Neural-network predictions for possibly hypothetical materials (not first-principles results):

triclinic Na₈ZrO₆ (sodium zirconium oxide) (space group P1̄) | ML-r2SCAN | gap slope with pressure 59 meV/GPa
Sc2Zr8O19 (space group P-4m2) | ML-r2SCAN | gap slope with pressure -7 meV/GPa
monoclinic Zn₂NiSiO₅ (space group C2/m) | ML-r²SCAN+U | gap slope with pressure 14 meV/GPa
rhombohedral Bi₂CoMnO₆ (bismuth cobalt manganese oxide) (space group R3) | ML-r²SCAN+U | gap slope with pressure 8 meV/GPa
monoclinic AlCrW₂O₈ (aluminum chromium tungsten oxide) (space group Cm) | ML-r²SCAN+U | gap slope with pressure -2 meV/GPa
triclinic C₁₄H₁₈Cl₂Br₂O₂ (space group P1̄) | ML-r²SCAN+rVV10 | gap slope with pressure -90 meV/GPa
orthorhombic KGaCl₄ (potassium tetrachlorogallate) (space group Pnma) | ML-r²SCAN+rVV10 | gap slope with pressure 18 meV/GPa
orthorhombic Fe₂Mg₂O₇ (iron magnesium oxide) (space group Fdd2) | ML-r²SCAN+U | gap slope with pressure 9 meV/GPa
Na8TiP4 (space group Fd-3m) | ML-r²SCAN+rVV10 | gap slope with pressure 14 meV/GPa
monoclinic C₁₄H₄₂ZnN₄O₁₆ (space group C2) | ML-r²SCAN+rVV10 | gap slope with pressure 24 meV/GPa
trigonal YScGeO₄ (space group P3m1) | ML-r2SCAN | gap slope with pressure -22 meV/GPa
rhombohedral Mn₂FeTaO₆ (manganese iron tantalum oxide) (space group R3) | ML-r²SCAN+U | gap slope with pressure -6 meV/GPa
Cs2As2OF10 (space group P21/m) | ML-r2SCAN | gap slope with pressure 55 meV/GPa
triclinic Ba₄Sr₄ZnCdTe₁₀ (space group P1) | ML-r²SCAN+rVV10 | gap slope with pressure -59 meV/GPa
monoclinic Na₂CaTi₂Al₅O₁₁ (space group C2) | ML-r²SCAN+U | gap slope with pressure 11 meV/GPa
orthorhombic W₁₁MoO₃₆ (tungsten molybdenum oxide) (space group Pmmm) | ML-r2SCAN | gap slope with pressure 11 meV/GPa
PO2 (space group Pnma) | ML-r²SCAN+rVV10 | gap slope with pressure -7 meV/GPa
orthorhombic SrTm₂S₄ (strontium thulium sulfide) (space group Pnma) | ML-r²SCAN+rVV10 (remark: 4f levels left out) | gap slope with pressure -48 meV/GPa
monoclinic Zn₂InAlF₈ (zinc indium aluminum fluoride) (space group C2/m) | ML-r2SCAN | gap slope with pressure -89 meV/GPa
Ca4TiSn3Si4O20 (space group P-1) | ML-r2SCAN | gap slope with pressure 39 meV/GPa
triclinic Ba₅Sn₅Te₆Se₆ (space group P1̄) | ML-r²SCAN+rVV10 | gap slope with pressure -70 meV/GPa
monoclinic CsCeSiS₄ (space group P2₁) | ML-r²SCAN+rVV10 | gap slope with pressure -20 meV/GPa
monoclinic Li₂MgZnGeSe₅ (space group P2₁) | ML-r2SCAN | gap slope with pressure 38 meV/GPa
monoclinic NaCr₃S₅ (sodium chromium sulfide) (space group C2/m) | ML-r2SCAN | gap slope with pressure -16 meV/GPa